ML-r2SCAN predicts that Rb2KTl3F6 (C2/m, monoclinic) (at 300 kelvin) has an isotopically pure κ_ph of 0.69 W/mK.
ML-r2SCAN gives LiSb3O8 (C2/c, monoclinic) (at 300 kelvin) an isotopically pure κ_ph of 9.3 W/mK.
ML-r2SCAN gives Ba3BeO4 (R-3, rhombohedral) a mean κ_lat at 300 K with no phonon–isotope scattering (r2SCAN phonon BTE) of 1.34 W/mK.
ML-r²SCAN+rVV10 gives BaSc2In4At2Br10 (Pnma, orthorhombic) (at 300 kelvin) an isotopically pure κ_ph of 0.266 W/mK.
ML-r2SCAN gives Rb2Tl2Cr2MoSe8 (P-1, triclinic) (at 300 kelvin) an isotopically pure κ_ph of 0.37 W/mK.
ML-r²SCAN+U predicts that spinel ZnCo2O4 (at 300 kelvin) has an isotopically pure κ_ph of 62 W/mK.
ML-r²SCAN+rVV10 gives ScPSe3 (P21/c, monoclinic) (temperature: 300) a mean κ_lat at 300 K with no phonon–isotope scattering (r2SCAN phonon BTE) of 1.34 W/mK.
ML-r²SCAN+rVV10 gives NdCd3P3 (P63/mmc, hexagonal) (at 300 kelvin) an isotopically pure κ_ph of 2.44 W/mK.
ML-r²SCAN+rVV10 gives PbTbCuSe3 (Pnma, orthorhombic) (at 300 kelvin) an isotopically pure κ_ph of 0.69 W/mK.
ML-r2SCAN gives SrCaSc2O5 (P21, monoclinic) (at 300 kelvin) an isotopically pure κ_ph of 2.90 W/mK.
ML-r2SCAN gives AgAlSnS4 (P4322) (at 300 K) an isotopically pure κ_ph of 2.40 W/mK.
ML-r²SCAN+rVV10 predicts that Cs3CrSe4 (Aem2) (at 300 K) has an isotopically pure κ_ph of 0.36 W/mK.
ML-r²SCAN+rVV10 gives LiInAlGeSb (C2) (at 300 K) an isotopically pure κ_ph of 5.6 W/mK.
ML-r²SCAN+rVV10 gives Ni2Zn3SeS4 (Cm, monoclinic) (temperature: 300) a mean κ_lat at 300 K with no phonon–isotope scattering (r2SCAN phonon BTE) of 11.3 W/mK.
ML-r2SCAN gives K2H2Po (C2/c, monoclinic) (temperature: 300) a mean κ_lat at 300 K with no phonon–isotope scattering (r2SCAN phonon BTE) of 0.92 W/mK.
ML-r²SCAN+rVV10 gives SrTeS3 (Pnma, orthorhombic) a mean κ_lat at 300 K with no phonon–isotope scattering (r2SCAN phonon BTE) of 0.88 W/mK.
ML-r2SCAN predicts that Mg9O2F14 (P2/c, monoclinic) (at 300 kelvin) has an isotopically pure κ_ph of 8.3 W/mK.
ML-r²SCAN+rVV10 gives Ga5Ag5Sn4Hg6Se20 (Pca21, orthorhombic) a mean κ_lat at 300 K with no phonon–isotope scattering (r2SCAN phonon BTE) of 0.304 W/mK.
ML-r2SCAN predicts that LiAgB2Se5 (P21, monoclinic) (at 300 kelvin) has an isotopically pure κ_ph of 0.58 W/mK.
ML-r2SCAN gives Y2SiS4(GeS3) (P-1, triclinic) (at 300 kelvin) an isotopically pure κ_ph of 1.16 W/mK.
ML-r2SCAN gives BeAl2SiN4 (I-42m, tetragonal) (at 300 kelvin) an isotopically pure κ_ph of 120 W/mK.
ML-r2SCAN gives Pt2GeO6 (C2/c) a mean κ_lat at 300 K with no phonon–isotope scattering (r2SCAN phonon BTE) of 31.2 W/mK.
ML-r2SCAN gives SrB2S4 (P4/nbm, tetragonal) (at 300 kelvin) an isotopically pure κ_ph of 7.1 W/mK.
ML-r²SCAN+rVV10 predicts that La12Si3OsCl17 (P1, triclinic) (temperature: 300) has a mean κ_lat at 300 K with no phonon–isotope scattering (r2SCAN phonon BTE) of 1.06 W/mK.